ML estimates for known or invented materials (not simulated directly)

With ML-r2SCAN, we obtain for a neutral F vacancy (V_F) in OsCsF6 [R-3m, no. 166] (F-rich) a formation energy of 4.05 eV.
Calculations on a neutral Sc vacancy (V_Sc) in Au7WSc7O17 [P6_3/mmc, no. 194] (Sc-rich) with ML-r2SCAN yield a formation energy of 10.41 eV.
Calculations on a neutral Pt vacancy (V_Pt) in Ga3PtZr3 [C2/m, no. 12] (Pt-rich) with ML-r2SCAN yield a formation energy of 3.35 eV.
With ML-r2SCAN, we obtain for a neutral Ti vacancy (Vac_Ti) in Co4TiV [F-43m, no. 216] (Ti-rich) a formation energy of 2.73 eV.
With ML-r2SCAN, we obtain for a neutral Si vacancy (V_Si) in Nd4Si3S12 [R3c, no. 161] (Si-rich) a formation energy of 3.80 eV.
With ML-r2SCAN, we obtain for a neutral In vacancy (V_In) in GaInO3 [P6_3/mmc, no. 194] (In-rich) a formation energy of 9.78 eV.
Calculations on a neutral Sc vacancy (V_Sc) in YSc2Si [Amm2, no. 38] (Sc-rich) with ML-r2SCAN yield a formation energy of 1.90 eV.
With ML-r²SCAN+U, we obtain for a neutral O vacancy (V_O) in Mn9Pm7O28 [Cm, no. 8] (O-rich) a formation energy of 1.85 eV.
With ML-HSE06, we obtain for a neutral O vacancy (V_O) in Cr2Rh4O9 [C2/m, no. 12] (O-rich) a formation energy of 3.36 eV.
Calculations on a neutral Se vacancy (V_Se) in GeAsSe [C2/m, no. 12] (Se-rich) with ML-r2SCAN yield a formation energy of 1.56 eV.
With ML-r2SCAN, we obtain for a neutral O vacancy (V_O) in ZrSr2O4 [Pbam, no. 55] (O-rich) a formation energy of 6.86 eV.
With ML-r2SCAN, we obtain for a neutral Ca vacancy (V_Ca) in La7Ca [Fm-3m, no. 225] (Ca-rich) a formation energy of 1.38 eV.
Calculations on a neutral P vacancy in Ga3BSb3P [P-43m] (P-rich) with ML-r²SCAN+rVV10 yield a formation energy of 3.10 eV.
Calculations on a neutral Mg vacancy (V_Mg) in RuMg3O5 [Pmma, no. 51] (Mg-rich) with ML-r2SCAN yield a formation energy of 5.15 eV.
Calculations on a neutral Ag vacancy (V_Ag) in Be2AgSiTe4 [I-42m, no. 121] (Ag-rich) with ML-r2SCAN yield a formation energy of 0.02 eV.
With ML-r2SCAN, we obtain for a neutral Ca vacancy (V_Ca) in Rh4Ca3Si4 [I-43m, no. 217] (Ca-rich) a formation energy of 2.60 eV.
With ML-r2SCAN, we obtain for a neutral Mg vacancy in Mg3Sb4PdPt4 [Pmmm] (Mg-rich) a formation energy of 2.11 eV.
With ML-r²SCAN+U, we obtain for a neutral O vacancy (V_O) in ZnMnO5P [C2/c, no. 15] (O-rich) a formation energy of 2.86 eV.
With ML-LDA, we obtain for a neutral Sn vacancy in ScPdSn [F-43m] (Sn-rich) a formation energy of 2.94 eV.
Calculations on a neutral O vacancy (V_O) in Mn3Ba2O7 [P-1, no. 2] (O-rich) with ML-r2SCAN yield a formation energy of 3.04 eV.
With ML-r²SCAN+rVV10, we obtain for a neutral Se vacancy (V_Se) in Bi2SeS2 [I4_1md, no. 109] (Se-rich) a formation energy of 1.88 eV.
Calculations on a neutral O vacancy (V_O) in PaCsTeO6 [Imma, no. 74] (O-rich) with ML-r2SCAN yield a formation energy of 2.61 eV.
With ML-r2SCAN, we obtain for a neutral N vacancy in Ti2TlN [P63/mmc] (N-rich) a formation energy of 4.43 eV.
With ML-r2SCAN, we obtain for a neutral Ga vacancy (V_Ga) in GaNb3Ta4Si3PN2 [P-6m2, no. 187] (Ga-rich) a formation energy of 1.48 eV.
Calculations on a neutral P vacancy (V_P) in BeRb4P2 [R-3m, no. 166] (P-rich) with ML-r2SCAN yield a formation energy of 3.00 eV.
Calculations on a neutral As vacancy (V_As) in MgSiAs2 [P-4m2, no. 115] (As-rich) with ML-r2SCAN yield a formation energy of 2.56 eV.
Calculations on a neutral P vacancy (V_P) in Fe2Te5Mo3P2Au2 [P-62m, no. 189] (P-rich) with ML-r2SCAN yield a formation energy of 2.51 eV.
Calculations on a neutral Sn vacancy (V_Sn) in Sn2TaTi5 [P-4m2, no. 115] (Sn-rich) with ML-r2SCAN yield a formation energy of 3.93 eV.
Calculations on a neutral S vacancy in In2Ga4S9 [Pbam] (S-rich) with ML-r2SCAN yield a formation energy of 1.94 eV.
With ML-r2SCAN, we obtain for a neutral C vacancy (V_C) in Cr5PC6 [C2/m, no. 12] (C-rich) a formation energy of -0.08 eV.
Calculations on a neutral In vacancy (V_In) in In2Pt3Sb [Cmcm, no. 63] (In-rich) with ML-r²SCAN+rVV10 yield a formation energy of 2.57 eV.
Calculations on a neutral Sb vacancy in NdCaSbO [P4/nmm] (Sb-rich) with ML-r2SCAN yield a formation energy of 3.04 eV.